Estimates, from a fitted model

# ML-estimated formation enthalpy [eV/atom]; ML-estimated bulk modulus B [gigapascals]; ML-estimated highest zone-center phonon frequency [THz]
Hg2MgS3 is -0.69 54 11
O4Pr2S2W is -2.73 100 23
GdN2 is -1.03 150 33
TlPb2 is -0.03 36 2.2
AgCuF3 is -1.57 65 15
zirconium sesquioxide is -3.36 180 18
CrO4Se is -1.47 65 28
NaPt3 is -0.23 170 7.0
CoF14SrTa2 is -3.34 34 22
AuIr is 0.24 250 5.0
EuO3Tl is -2.17 150 17
B6Co5 is -0.30 270 24
HfAl0.6Zn2.4 is -0.35 110 8.7
erbium aluminate is -3.77 210 22
N3Zr5 is -1.58 190 16
Br6Cs2Pb is -1.37 11 5.7